| Crystal | Theory | Remark | Result |
|---|---|---|---|
| junction between SrZrO3 and LaxY1−xLuO3 (x = 0.5), (001) orientation, at the in-plane lattice constant of Ca0.5Pb0.5HfO3 | an ML model of a dielectric-dependent hybrid+SOC | this method failed a lab check | valence band offset ΔE_v (positive if lower in La0.5Y0.5LuO3) -1.0 eV |
| junction between LaxY1−xAlO3 (x = 0.5) and KxNa1−xTaO3 (x = 0.5), (001) orientation, at the in-plane lattice constant of NaNbO3 | an ML model of a dielectric-dependent hybrid+SOC | this method failed a lab check | valence band offset ΔE_v (positive if lower in K0.5Na0.5TaO3) 0.1 eV |
| junction between β-(AlxGa1−x)2O3 (x = 0.125) and β-AlxIn1−xGaO3 (x = 0.5), (−201) orientation, at the in-plane lattice constant of β-AlGaO3 | an ML model of a dielectric-dependent hybrid+SOC | this method failed a lab check | valence band offset ΔE_v (positive if lower in β-Al0.5In0.5GaO3) -0.5 eV |
| junction between Ba0.5Pb0.5Zr0.5Hf0.5O3 and LaxBi1−xScO3 (x = 0.5), (001) orientation, at the in-plane lattice constant of NaTaO3 | an ML model of a dielectric-dependent hybrid+SOC | this method failed a lab check | valence band offset ΔE_v (positive if lower in La0.5Bi0.5ScO3) -0.3 eV |
| junction between KNbxSb1−xO3 (x = 0.75) and BaHfxTi1−xO3 (x = 0.75), (001) orientation, at the in-plane lattice constant of LaScO3 | an ML model of a dielectric-dependent hybrid+SOC | this method failed a lab check | valence band offset ΔE_v (positive if lower in BaHf0.75Ti0.25O3) 0.1 eV |
| junction between YxBi1−xInO3 (x = 0.5) and Ba0.5Sr0.5Sn0.25Ti0.75O3, (001) orientation, at the in-plane lattice constant of SrTiO3 | an ML model of a dielectric-dependent hybrid+SOC | this method failed a lab check | valence band offset ΔE_v (positive if lower in Ba0.5Sr0.5Sn0.25Ti0.75O3) 1.0 eV |
| junction between β-(InxGa1−x)2O3 (x = 0.25) and β-Al1.25In0.5Ga0.25O3, (001) orientation, at the in-plane lattice constant of β-Al0.5Ga1.5O3 | an ML model of a dielectric-dependent hybrid+SOC | this method failed a lab check | valence band offset ΔE_v (positive if lower in β-Al1.25In0.5Ga0.25O3) 0.3 eV |
| junction between SrHfO3 and SrxPb1−xHfO3 (x = 0.5), (001) orientation, at the in-plane lattice constant of NdScO3 | an ML model of a dielectric-dependent hybrid+SOC | this method failed a lab check | valence band offset ΔE_v (positive if lower in Sr0.5Pb0.5HfO3) -1.2 eV |
| PbZr0.5Ti0.5O3/PbSnO3 on NaTa0.25Sb0.75O3(001) | an ML model of a dielectric-dependent hybrid+SOC | this method failed a lab check | valence band offset ΔE_v (positive if lower in PbSnO3) 0.5 eV |
| junction between PbHfxSn1−xO3 (x = 0.75) and CaZrO3, (001) orientation, at the in-plane lattice constant of Sr0.5Pb0.5SnO3 | an ML model of a dielectric-dependent hybrid+SOC | this method failed a lab check | valence band offset ΔE_v (positive if lower in CaZrO3) 1.0 eV |
| junction between LaxBi1−xScO3 (x = 0.5) and K0.5Ag0.5Nb0.5Sb0.5O3, (001) orientation, at the in-plane lattice constant of CaHfO3 | an ML model of a dielectric-dependent hybrid+SOC | this method failed a lab check | valence band offset ΔE_v (positive if lower in K0.5Ag0.5Nb0.5Sb0.5O3) 0.9 eV |
| junction between BaxSr1−xTiO3 (x = 0.5) and LaScO3, (001) orientation, at the in-plane lattice constant of BaSnO3 | an ML model of a dielectric-dependent hybrid+SOC | this method failed a lab check | valence band offset ΔE_v (positive if lower in LaScO3) 0.5 eV |
| junction between BiGaO3 and KxNa1−xTaO3 (x = 0.5), (001) orientation, at the in-plane lattice constant of SrHfO3 | an ML model of a dielectric-dependent hybrid+SOC | this method failed a lab check | valence band offset ΔE_v (positive if lower in K0.5Na0.5TaO3) 0.7 eV |
| KTa0.75Sb0.25O3/YInO3 on KNbO3(001) | an ML model of a dielectric-dependent hybrid+SOC | this method failed a lab check | valence band offset ΔE_v (positive if lower in YInO3) -0.4 eV |
| Sr0.5Pb0.5Zr0.5Sn0.5O3/PbHf0.25Ti0.75O3 on NaNbO3(001) | an ML model of a dielectric-dependent hybrid+SOC | this method failed a lab check | valence band offset ΔE_v (positive if lower in PbHf0.25Ti0.75O3) -0.3 eV |
| NaSbO3/Ba0.5Sr0.5TiO3 on AgTaO3(001) | an ML model of a dielectric-dependent hybrid+SOC | this method failed a lab check | valence band offset ΔE_v (positive if lower in Ba0.5Sr0.5TiO3) -1.1 eV |
| junction between PbTiO3 and BaxPb1−xTiO3 (x = 0.5), (001) orientation, at the in-plane lattice constant of SrSnO3 | an ML model of a dielectric-dependent hybrid+SOC | this method failed a lab check | valence band offset ΔE_v (positive if lower in Ba0.5Pb0.5TiO3) 0.3 eV |
| junction between CaSnO3 and YxBi1−xScO3 (x = 0.5), (001) orientation, at the in-plane lattice constant of Y0.5Bi0.5ScO3 | an ML model of a dielectric-dependent hybrid+SOC | this method failed a lab check | valence band offset ΔE_v (positive if lower in Y0.5Bi0.5ScO3) -1.7 eV |
| junction between β-(AlxGa1−x)2O3 (x = 0.75) and β-(AlxGa1−x)2O3 (x = 0.375), (010) orientation, at the in-plane lattice constant of β-In0.5Ga1.5O3 | an ML model of a dielectric-dependent hybrid+SOC | this method failed a lab check | valence band offset ΔE_v (positive if lower in β-Al0.75Ga1.25O3) -0.2 eV |
| junction between β-(AlxGa1−x)2O3 (x = 0.75) and β-(AlxGa1−x)2O3 (x = 0.375), (010) orientation, at the in-plane lattice constant of β-Al1.5In0.25Ga0.25O3 | an ML model of a dielectric-dependent hybrid+SOC | this method failed a lab check | valence band offset ΔE_v (positive if lower in β-Al0.75Ga1.25O3) -0.2 eV |
| β-Al1.5In0.25Ga0.25O3/β-Al0.75In0.5Ga0.75O3 on β-Lu2O3(010) | an ML model of a dielectric-dependent hybrid+SOC | this method failed a lab check | valence band offset ΔE_v (positive if lower in β-Al0.75In0.5Ga0.75O3) -0.2 eV |
| junction between LaScxIn1−xO3 (x = 0.75) and SrZrxHf1−xO3 (x = 0.25), (001) orientation, at the in-plane lattice constant of Ba0.5Ca0.5HfO3 | an ML model of a dielectric-dependent hybrid+SOC | this method failed a lab check | valence band offset ΔE_v (positive if lower in SrZr0.25Hf0.75O3) 0.5 eV |
| junction between La0.5Bi0.5Ga0.75Sc0.25O3 and SrxPb1−xHfO3 (x = 0.5), (001) orientation, at the in-plane lattice constant of NdScO3 | an ML model of a dielectric-dependent hybrid+SOC | this method failed a lab check | valence band offset ΔE_v (positive if lower in Sr0.5Pb0.5HfO3) -0.2 eV |
| LaAl0.75Lu0.25O3/Ba0.5Pb0.5Hf0.5Ti0.5O3 on SrGeO3(001) | an ML model of a dielectric-dependent hybrid+SOC | this method failed a lab check | valence band offset ΔE_v (positive if lower in Ba0.5Pb0.5Hf0.5Ti0.5O3) -0.5 eV |
| junction between SrHfxTi1−xO3 (x = 0.25) and KTaxNb1−xO3 (x = 0.5), (001) orientation, at the in-plane lattice constant of YInO3 | an ML model of a dielectric-dependent hybrid+SOC | this method failed a lab check | valence band offset ΔE_v (positive if lower in KTa0.5Nb0.5O3) 0.0 eV |
| junction between BaxSr1−xHfO3 (x = 0.5) and BaxPb1−xHfO3 (x = 0.5), (001) orientation, at the in-plane lattice constant of Ba0.5Pb0.5Zr0.5Sn0.5O3 | an ML model of a dielectric-dependent hybrid+SOC | this method failed a lab check | valence band offset ΔE_v (positive if lower in Ba0.5Pb0.5HfO3) -0.8 eV |
| junction between Ba0.5Pb0.5Zr0.25Hf0.75O3 and K0.5Na0.5Ta0.5Nb0.5O3, (001) orientation, at the in-plane lattice constant of PbSnO3 | an ML model of a dielectric-dependent hybrid+SOC | this method failed a lab check | valence band offset ΔE_v (positive if lower in K0.5Na0.5Ta0.5Nb0.5O3) 0.4 eV |
| junction between NaTaxSb1−xO3 (x = 0.25) and PbTiO3, (001) orientation, at the in-plane lattice constant of PbTiO3 | an ML model of a dielectric-dependent hybrid+SOC | this method failed a lab check | valence band offset ΔE_v (positive if lower in PbTiO3) -1.7 eV |
| junction between BaxPb1−xZrO3 (x = 0.5) and SrZrO3, (001) orientation, at the in-plane lattice constant of SrHf0.25Sn0.75O3 | an ML model of a dielectric-dependent hybrid+SOC | this method failed a lab check | valence band offset ΔE_v (positive if lower in SrZrO3) 1.0 eV |
| β-Al0.25In0.5Ga1.25O3/β-Al0.75Ga1.25O3 on β-Al0.5Ga1.5O3(010) | an ML model of a dielectric-dependent hybrid+SOC | this method failed a lab check | valence band offset ΔE_v (positive if lower in β-Al0.75Ga1.25O3) 0.2 eV |
| junction between β-(InxGa1−x)2O3 (x = 0.25) and β-(AlxGa1−x)2O3 (x = 0.75), (010) orientation, at the in-plane lattice constant of β-Al0.75In0.5Ga0.75O3 | an ML model of a dielectric-dependent hybrid+SOC | this method failed a lab check | valence band offset ΔE_v (positive if lower in β-Al1.5Ga0.5O3) 0.1 eV |
| junction between LaLuxY1−xO3 (x = 0.75) and KxNa1−xSbO3 (x = 0.5), (001) orientation, at the in-plane lattice constant of BaSnO3 | an ML model of a dielectric-dependent hybrid+SOC | this method failed a lab check | valence band offset ΔE_v (positive if lower in K0.5Na0.5SbO3) 0.6 eV |